Calculated results with some random noise added

formula, system, functional, migration barrier (in all three dimensions) [eV]
Y2O3, "interstitially diffusing S, q = +2, bixbyite", approximate HSE06, 1.5